Estimated by a model fitted to DFT

ML-predicted HSE gives Cd on Zr's site next to Nb on Zr's site in monoclinic ZrO2 (space group P21/c) a binding energy of the complex (Cd_Zr^• + Nb_Zr^• ⇌ (Cd_Zr-Nb_Zr)^••, positive = bound) of 0.04 eV.